Approximate values: calculated results with some random noise added.

Approximate HSE | the rhenium-vacancy pair (Re_W–V_W) in 2H-Se2W (P6_3/mmc) (remark: the donor level of Re_W is probably too deep) | binding energy for Fermi energy at the conduction band edge (> 0 is attractive) | about 0.9 eV
As for the carbon-vacancy pair (C_O–V_O) in c-In2O3, the metastable transition level ε(3+/2+) measured down from the CBM with approximate HSE comes out at 0.53 eV.
The approximate HSE06+SOC number for the valence band offset of Al0.5Ga0.5Sb with respect to GaSb of Al0.5Ga0.5Sb/GaSb on GaSb(110) is about -0.1 eV.
The E(d = 4.9 Å) − E(nearest pair) for q = +2 (lowest found) for F on O's site next to F on O's site in HfSiO4 (I41/amd), according to approximate r²SCAN, is 0.0 eV.
Estimated p-SBH for R32 Ni3Se2(10-11) on F-43m InAs(110) (remark: this method failed a lab check: a barrier's change between two metals on one substrate) (approximate r2SCAN+rVV10 with HSE06 band edges): about 0.45 eV.
